BiOCl monolayer supported on AuIn2(111) was studied in ML-r2SCAN+rVV10, where its unrelaxed interfacial cleavage energy equals 0.27 J/m2.